A (111)-oriented surface of AgMg2Ca3 (P4/mmm) was studied in ML-RPBE, where its DFT (RPBE) adsorption energy for H* equals -0.5 eV.
Within ML-r2SCAN+rVV10, the (10-10) surface of Ca3AgAl3Ge2 (P-62m) is found to have a work function of 2.9 eV.
Neutral Va_O in PuCsTeO6 (Imma) (O-rich regime) was studied in ML-DFT-r2SCAN, where its E_f equals 2.3 eV.
Within ML-DFT (LDA), NaSmScNbO6 (Pc) is found to have a static k value of 32.
RhTi3NaO6 (R-3c) was studied in ML-DFT-r2SCAN (remark: without LO-TO splitting), where its top zone-centre optical mode equals 675 cm-1.
Zn16AsP7N24 (I4) was studied in ML-GW (G0W0@r2SCAN), where its estimated E_gap equals 3.5 eV.
Mg_i in magnesium molybdate (P2/c) was studied in ML-DFT-HSE06 (remark: further charges may be stable), where its (+1/0) level relative to the valence band maximum equals 3.4 eV.
Within ML-DFT-r2SCAN, Ho7Ga (Fm-3m) (remark: 4f levels left out) is found to have an estimated E_gap of 0.0 eV.
Ba6As2ON (P21/c) was studied in ML-DFT-HSE06, where its estimated E_gap equals 0.0 eV.
Within ML-DFT-HSE06, Bi4CoNi2 (P-1) is found to have an estimated E_gap of 0.0 eV.
Within ML-DFT-HSE06, a (010)-oriented surface of YNbO8Te2 (Cmce) (from the bulk band edges) is found to have an ionization potential (IP) of 6.9 eV.
Within ML-r2SCAN+rVV10, neutral Va_S in Ag3SbS2 (Pmn21) (S-rich regime) is found to have an E_f of 1.4 eV.
Within ML-DFT-r2SCAN, Fe14Y2B (P42/mnm) is found to have an estimated E_gap of 0.0 eV.
Within ML-r2SCAN with HSE06 band edges, Ni2P on c-BN (001) (remark: this method failed a lab check) is found to have an n-type Schottky barrier height of 3.3 eV.
Within ML-HSE06+SOC, an In0.5Ga0.5As0.9375P0.0625/AlSb0.0625As0.9375 heterostructure (substrate: InP(001)) (remark: this method failed a lab check) is found to have an electron barrier from the first layer into the second layer of 0.6 eV.
amorphous SiO2/HfO2 with an oxide layer of 75% W and 25% Te was studied in ML-DFT-r2SCAN (remark: a learned potential made the glass; this method failed a lab check; the HfO2 is largely crystalline), where its ΔVT equals -0.54 V.